Machine-learning estimates, not calculations

ML-predicted r2SCAN+rVV10 predicts that P4/nmm LaCuOSe(102) on Pnma SrHfO3(001) has a work of separation of 1.1 J/m².
ML-predicted r2SCAN+rVV10 predicts that I4/mmm Ba4As2O(001) on R-3m Bi2GeTe4(0001) has a work of separation of 0.53 J/m².
ML-predicted r2SCAN+rVV10 gives Pm-3m AuZn(110) on P-3m1 CaCd2As2(0001) (remark: this method failed a lab check: work of separation) a work of separation of 1.11 J/m².
ML-predicted r2SCAN+rVV10 predicts that P-3m1 CaO2H2(0001) on P63mc InN(0001)A has a work of separation of 0.59 J/m².